## Sr3Ga3Al (C2/m)
ML-r2SCAN meta-GGA results
Drude plasma frequency: 2.51 eV

## Rh15Sn4Co5Ta8 (P-6m2)
ML-r2SCAN meta-GGA results
Drude plasma frequency: 1.89 eV

## Rh2AgLa2Cu2 (P-421m)
ML-r2SCAN meta-GGA results
Drude plasma frequency: 3.16 eV

## Ag4La5 (C2/m)
ML-r2SCAN meta-GGA results
Drude plasma frequency: 2.45 eV

## Rh3Co9Th4 (P-3)
ML-r2SCAN meta-GGA results
Drude plasma frequency: 1.98 eV

## TaNb2Bi (P4/nmm)
ML-r2SCAN meta-GGA results
Drude plasma frequency: 3.83 eV

## Ta6ZnN3 (P63/mcm)
ML-r2SCAN meta-GGA results
Drude plasma frequency: 2.90 eV

## AgCuFeHf3 (Cmc21)
ML-r2SCAN meta-GGA results
Drude plasma frequency: 2.63 eV

## Zr2Al5Ge (Cmmm)
ML-r2SCAN meta-GGA results
Drude plasma frequency: 4.58 eV

## PtOs2Pa3Ca12 (P-3m1)
ML-r2SCAN, from the Fermi surface results
average plasma frequency ωp: 1.65 eV

## Ti9GeC (P4/mmm)
ML-r2SCAN meta-GGA results
Drude plasma frequency: 2.16 eV

## Bi4PtRhBa2 (Amm2)
ML-r2SCAN+rVV10 results
Drude plasma frequency: 3.20 eV

## Ti6Mn2GeAuC4 (Cm)
ML-r2SCAN meta-GGA results
r2SCAN plasma frequency: 2.12 eV

## GaCd2Cu3 (P4132)
ML-r2SCAN meta-GGA results
Drude plasma frequency: 4.28 eV

## Ag4Ru2O9 (P-1)
ML-r2SCAN meta-GGA results
Drude plasma frequency: 0.98 eV

## Pt4RhRu4 (I4/mmm)
ML-r2SCAN meta-GGA results
Drude plasma frequency: 5.95 eV

## PdRhV (Cmcm)
ML-r2SCAN meta-GGA results
Drude plasma frequency: 3.81 eV

## Ga14Al2Nb3Sc3 (P-3m1)
ML-r2SCAN meta-GGA results
Drude plasma frequency: 2.87 eV

## FeCr2Zn9Hf12 (P3m1)
ML-r2SCAN meta-GGA results
Drude plasma frequency: 1.78 eV

## InNi8Sr3 (R3m)
ML-r2SCAN meta-GGA results
Drude plasma frequency: 2.50 eV

## YPd2P2 (Cmc21)
ML-r2SCAN meta-GGA results
Drude plasma frequency: 3.19 eV

## Sn4Ir3MgSr2 (P-4m2)
ML-r2SCAN meta-GGA results
Drude plasma frequency: 3.94 eV

## Sr3PdPt6B2 (R-3m)
ML-r2SCAN meta-GGA results
Drude plasma frequency: 2.96 eV

## Au2NiSe4 (Fd-3m)
ML-r2SCAN meta-GGA results
Drude plasma frequency: 2.35 eV

## Sn3NiBa (P-1)
ML-r2SCAN meta-GGA results
Drude plasma frequency: 3.28 eV

## ZnPd2Nd (P1)
ML-r2SCAN meta-GGA results
Drude plasma frequency: 3.02 eV

## ZnRu5Sc6 (Immm)
ML-r2SCAN meta-GGA results
Drude plasma frequency: 4.67 eV

## Rh4Pt4PdMn (P3m1)
ML-r2SCAN meta-GGA results
Drude plasma frequency: 4.94 eV

## AuRh6Ca2B (R-3m)
ML-r2SCAN meta-GGA results
Drude plasma frequency: 3.29 eV

## InPd5Mg4 (P4/mmm)
ML-r2SCAN meta-GGA results
Drude plasma frequency: 6.56 eV

## PdPt2Au8 (C2/m)
ML-r2SCAN meta-GGA results
Drude plasma frequency: 5.99 eV

## Sc12LaSr (Fm-3m)
ML-r2SCAN meta-GGA results
Drude plasma frequency: 1.94 eV